Provenance: each value below was estimated by a machine-learned model emulating the named method, and none was calculated or measured. Some random noise has been added.

In the case of a vacant site bordered by one P in substitutional positions in silicon with one Cu atom in an interstitial position attached, the incremental binding energy (separate cluster and interstitial minus the combined complex, all neutral) from estimated HSE06 is 4.01 eV.
When the Cu interstitial at the interface that SiGe(001) forms with Au (remark: an idealized interface) is treated with estimated r2SCAN, the bulk-to-interface segregation energy is -1.4 eV.
For the relaxed work of separation of an overlayer of Y(0001) on β-YF3-type YF3(010) with an amount of C equivalent to 1.40 ML at the buried interface (remark: this method failed a lab check: a work of adhesion's change between two substrates), estimated r2SCAN+rVV10 yields about 0.91 J/m2.
If you need the pairwise binding energy for a pair of adjacent defects in MgO (Fm-3m) comprising Zn occupying one Mg site and a single Ag interstitial (remark: all defects neutral), estimated HSE06 gives about 1.8 eV.
Applied to Mg on a host lattice site at an interface site in the Ti/Ge(001) stack (remark: an idealized interface), estimated r2SCAN gives the interfacial segregation energy as about -1.7 eV.
